Formula; Space group; Theory; Predicted E_g^dir [eV]
cerium tin oxide CeSn4O10; P-42_1m, tetragonal; ML-r2SCAN+rVV10; 1.88
Ag2CuO(SeO3); P-1, triclinic; ML-HSE06+D3; 2.73
Mg3TiNi3O8; C2/m; ML-GW (G0W0@r2SCAN); 3.78
Fr4K4CaTe6As4At4; P-1, triclinic; ML-r2SCAN+rVV10; 1.45
Hf2TeO6; P21/c; ML-HSE06; 4.49
strontium copper chromium sulfide SrCuCrS3; Cmcm, orthorhombic; ML-HSE06; 1.26
manganese cerium bromide MnCeBr6; C2, monoclinic; ML-r2SCAN+rVV10; 0.74
bismuth chromium selenide BiCrSe3; P2_1/m, monoclinic; ML-r2SCAN+rVV10; 0.73
phosphenic fluoride; P4/mbm, tetragonal; ML-r²SCAN; 6.80
MnIn2F6; Pnma; ML-HSE06; 3.63
Ba2Sr3Mg2Te3O16; P2_1/c, monoclinic; ML-HSE06; 4.34
Li8Ba2Ga2Sb2Se5; R-3m, rhombohedral; ML-HSE06; 1.45